ML-RPBE predicts that the (103) face of tetragonal LaAuSb₂ (I4/mmm, No. 139) has an adsorption energy of atomic hydrogen at the GGA-RPBE level of 0.05 eV.
ML-RPBE predicts that the (114) face of tetragonal MnCd₆Ir (I4/mmm, No. 139) has a ΔE_ads(CO) at the RPBE level of -1.35 eV.
ML-r²SCAN predicts that the (110) surface of MgS (F-43m) has an energy of sulfur adsorption with the regularized-restored SCAN (r²SCAN) functional of 0.53 eV.
an ML model of the study of adsorption in HSE06 (starting from r2SCAN+rVV10's structures) predicts that the (100) face of orthorhombic NdNi₄B (Imma, No. 74) has a HSE06 ΔE_ads(S) of -2.86 eV.